Estimates for ideal, clean interfaces

{"formula": "tetragonal La2BiO2(103) with an orthorhombic platinum silicide (101) overlayer", "xc": "estimated r2SCAN+rVV10", "W_sep [J m⁻²]": 1.6}
{"formula": "nickel(111) bonded to dimolybdenum carbide (101)", "xc": "estimated r2SCAN+rVV10", "remark": "this method has passed no lab check, and failed one on pairs that react", "W_sep [J m⁻²]": 4.1}
{"formula": "rhombohedral aluminum carbide (0001) with a cubic LaPt2(111) overlayer", "xc": "estimated r2SCAN+rVV10", "remark": "this method failed a lab check: work of separation", "W_sep [J m⁻²]": 2.1}
{"formula": "tetragonal HfSiS(001) with an orthorhombic zirconium disilicide (010) overlayer", "xc": "estimated r2SCAN+rVV10", "W_sep [J m⁻²]": 2.5}
{"formula": "rhombohedral nickel(II) sulfide (02-21) with a cubic TbMg(110) overlayer", "xc": "estimated r2SCAN+rVV10", "W_sep [J m⁻²]": 3.1}
{"formula": "Ba(110) on W-ended W2B(001) (CuAl2 structure)", "xc": "estimated r2SCAN+rVV10", "remark": "this method has passed no lab check, and failed one on pairs that react", "W_sep [J m⁻²]": 2.1}
{"formula": "orthorhombic germanium selenide (100) with a hexagonal Ti2InN(0001) overlayer", "xc": "estimated r2SCAN+rVV10", "remark": "this method failed a lab check: work of separation", "W_sep [J m⁻²]": 3}
{"formula": "tetragonal V3S(110) with a cubic TmIn3(100) overlayer", "xc": "estimated r2SCAN+rVV10", "W_sep [J m⁻²]": 2.4}
{"formula": "hexagonal molybdenum phosphide (10-10) with a cubic HfIr3(100) overlayer", "xc": "estimated r2SCAN+rVV10", "W_sep [J m⁻²]": 4.9}
{"formula": "P213 CoSi(100) on Pnma Cr3C2(001)", "xc": "estimated r2SCAN+rVV10", "W_sep [J m⁻²]": 4.1}
{"formula": "I4/m Ti4O5(001) on Pm-3m FeRh(100)", "xc": "estimated r2SCAN+rVV10", "W_sep [J m⁻²]": 3.5}
{"formula": "hexagonal lutetium(10-11) with a tetragonal tantalum phosphide (001) overlayer", "xc": "estimated r2SCAN+rVV10", "W_sep [J m⁻²]": 4.5}